ML-r2SCAN+rVV10 with HSE06 band edges gives As on Se's site in GaSe (R3m) (in the growth that favours it most) (remark: further charges may be stable) a formation energy for EF in the middle of the band gap of 0.42 eV.

ML-r2SCAN with HSE06 band edges gives Sb incorporated on the Te sublattice (Sb_Te) in Co2Ge3Te3 (R-3) (in the growth that favours it most) (remark: further charges may be stable) a formation energy for EF in the middle of the band gap of 0.02 eV.

ML-r2SCAN+rVV10 with HSE06 band edges predicts that Mg incorporated on the Ba sublattice (Mg_Ba) in Ba2CaBi2 (Cmc2_1) (in the growth that favours it most) (remark: further charges may be stable) has a formation energy for EF in the middle of the band gap of 1.05 eV.

an ML model of the study of a defect (r2SCAN+rVV10, against HSE06's band edges) gives H at an interstitial site (H_i) in HgS (P3_221) (remark: further charges may be stable) a defect formation energy at mid-gap under the most favorable growth conditions of 1.02 eV.